A fitted model's guesses for materials that may not exist.

1. a-Si24.4Ta7.7O67.9: ML-r²SCAN with HSE06's shift (remark: a learned potential made the glass; this method failed a lab check) predicted Tauc gap energy E_T 5.46 eV
2. orthorhombic BaBe2C3 (space group Cmce): ML-r2SCAN average linear thermal expansion coefficient at room temperature 8.4 10⁻⁶/K